monoclinic TiMoN₄H₂ (Pm) | ML-r2SCAN+rVV10 | bulk modulus B0 85 GPa
tetragonal Mg₂C (P4₂/mnm) | ML-r²SCAN | bulk modulus B0 86 GPa
tetragonal Zn₂MnWTe₅ (P4̄2₁m) | ML-r2SCAN+rVV10 | bulk modulus B0 29.5 GPa
triclinic BaCu₂Si₄Se₄S₇ (P1̄) | ML-r²SCAN | bulk modulus B0 23.8 GPa